Surrogate-model predictions for materials that may not exist (not simulated directly).

We ran ML-r²SCAN+rVV10 with HSE06 band edges on Al(001) on top of YF3(001) (β-YF3 structure) and found that its electron barrier height is 3.52 eV. We ran ML-r2SCAN on Bi4OSe3 (P4/mmm, no. 123) and found that its compression modulus is 50.8 GPa. We ran ML-r2SCAN on ScGaO3 (R3m) and found that its predicted energy band gap is 3.82 eV. When KCoGeS3 (C2, no. 5) is calculated with ML-r2SCAN, the compression modulus is 25.3 GPa. We ran ML-r2SCAN on Sc2GeTe (R-3m, no. 166) and found that its modulus of rigidity is 44.0 GPa. When a-(SiO2)0.81(MgO)0.19 is calculated with ML-r2SCAN (remark: a learned potential made the glass), the form. energy is -2.91 eV/atom. We ran ML-r2SCAN on ZrRuIrAl (F-43m, no. 216) and found that its modulus of rigidity is 122 GPa. We ran ML-r²SCAN with HSE06's shift on a-Te75As25 (remark: a learned potential made the glass; this method failed a lab check) and found that its predicted optical band gap (Tauc) is 0.62 eV. When a-(HfO2)0.798(MgO)0.138(Al2O3)0.043(Nb2O5)0.021 is calculated with ML-r²SCAN+rVV10 (remark: a learned potential made the glass), the energy of formation from the elements is -3.59 eV/atom. We ran ML-r2SCAN on a-Si32B22P46 (at.%) (remark: a learned potential made the glass) and found that its energy of formation from the elements is -0.02 eV/atom. We ran ML-r2SCAN on largely disordered LuTi in contact with a-Al2O3 (remark: a learned potential made the glass; this method failed a lab check) and found that its metal gate effective work function is 3.29 eV. We ran ML-r²SCAN on a learned potential's paths on Ge migration by the vacancy mechanism in La3GeC (Pmc21) (path: the easiest) and found that its diffusion energy barrier is 1.56 eV.